The numbers that follow are not calculations or measurements: all are machine-learned estimates of what the specified method would give. Some random noise has been added.

We consider the Be(0001)/MoB₂(101̄4) (rhombohedral MoB₂ type) interface after the addition of 4.3 atoms/nm² of B (remark: not checked against measurements), for which the estimated DFT (r2SCAN) relaxed separation work is 2.3 J m⁻².
The estimated DFT (r2SCAN) number for the work of separation (relaxed, with the impurity staying on whichever surface gives the lower energy) of the Cu(111)/Pd₂Si(0001) (Fe2P type) boundary decorated with 9.7e14 atoms/cm² of O (remark: not checked against measurements) is 1.4 J m⁻².
According to estimated r2SCAN+rVV10, the work of separation for Mo(110)/N-terminated Ta₂N(112̄1) (ε-Fe2N type) with H at an areal density of 5.9 nm^-2 between film and substrate (remark: this method has passed no lab check, and failed one on pairs that react) equals about 2.99 J m⁻².
Going by estimated DFT (r2SCAN), the relaxed adhesion energy (work per area to split the interface, minimized over which surface keeps the impurity) for Ti(0001) in contact with HfC(001) (rock salt type) across an interface containing 7.5 atoms/nm² of Cr (remark: not checked against measurements) should be 4.10 J m⁻².
Here the interfacial work of separation (both surfaces relaxed, impurity retained by the one that binds it more strongly) for W(110) on ZrC(110) (rock salt type) with F at an areal density of 4.8 nm^-2 between them (remark: this method has passed no lab check, and failed one on pairs that react) is given by estimated r2SCAN+rVV10 as 3.6 J m⁻².
In the estimated r2SCAN+rVV10 description of Ru(0001)/PbO(001) (litharge type) with C at 2.1 atoms per nm² between film and substrate (remark: this method failed a lab check: a work of adhesion's change between two substrates), the relaxed separation work (lower of the values for leaving the impurity on the film or on the substrate) is 0.9 J m⁻².
For the Cu(001)/ZrO2-terminated BaZrO₃(001) (cubic perovskite type) junction incorporating 8.0 atoms of N per square nanometre (remark: this method failed a lab check: a work of adhesion's change between two substrates), the relaxed work of adhesion at the estimated r2SCAN+rVV10 level of theory is about 0.49 J m⁻².
The relaxed interfacial work of separation obtained with estimated DFT (r2SCAN) for the Na(110)-on-SrF₂(111) (fluorite type) interface carrying O at 7.0 atoms per nm² (remark: not checked against measurements) is 0.7 J m⁻².
As for the Rh(111)/MgF₂(101) (rutile type) junction incorporating 3.9 Al atoms per square nanometre (remark: this method failed a lab check: a work of adhesion's change between two substrates), the relaxed work of separation (impurity left on the energetically preferred surface) with estimated r2SCAN+rVV10 comes out at 0.7 J m⁻².
If estimated r2SCAN+rVV10 is used for Ru(0001) deposited over N at 5.6 atoms per nm² on YVO₄(100) (zircon type) (remark: this method failed a lab check: a work of adhesion's change between two substrates), the resulting work of separation (relaxed, with the impurity staying on whichever surface gives the lower energy) is 0.80 J m⁻².
In estimated r2SCAN+rVV10, the relaxed work of adhesion associated with Ag(111) on Pd₂Si(112̄1) (Fe2P type) with 11.3 C atoms per square nanometre trapped beneath the film (remark: this method has passed no lab check, and failed one on pairs that react) is about 0.9 J m⁻².
At the estimated DFT (r2SCAN) level, the work of separation (relaxed, with the impurity staying on whichever surface gives the lower energy) for an interface holding Cl at 0.62 monolayer coverage between Au(001) and Si-terminated CoSi(111) (FeSi type) (remark: not checked against measurements) is 0.11 J m⁻².
Estimated r2SCAN+rVV10 relaxed separation work (lower of the values for leaving the impurity on the film or on the substrate) for a layer of Ru(0001) on a substrate of YF₃(001) (β-YF3 type) with 6.9 atoms of S per square nanometre sandwiched between them (remark: this method failed a lab check: a work of adhesion's change between two substrates): 0.6 J m⁻².
For a system consisting of Nb(110) on Zr-terminated CaZrO₃(010) (orthorhombic perovskite type) with 13.3 H atoms per square nanometre between them (remark: this method failed a lab check: a work of adhesion's change between two substrates), the estimated r2SCAN+rVV10 interfacial work of separation (both surfaces relaxed, impurity retained by the one that binds it more strongly) is 1.23 J m⁻².
Estimated DFT (r2SCAN) relaxed separation work for the TiN(001)/N-terminated TaN(101̄2) (tungsten carbide structure) stack with 2.3 atoms/nm² of S between the layers (remark: not checked against measurements): about 0.6 J m⁻².
The short answer is that the estimated r2SCAN+rVV10 relaxed separation energy per unit area for the Sn(100)-on-YF₃(010) (β-YF3 type) interface carrying 9.9e14 O atoms per square centimetre (remark: this method failed a lab check: a work of adhesion's change between two substrates) is 0.49 J m⁻².
Within the estimated r2SCAN+rVV10 approximation, the work of adhesion (energy per area to part the interface into relaxed surfaces, leaving the impurity where the energy is lower) for the Pd(001)/CdF₂(111) (fluorite type) interface with 4.8 atoms/nm² of C (remark: this method failed a lab check: a work of adhesion's change between two substrates) takes the value about 0.6 J m⁻².
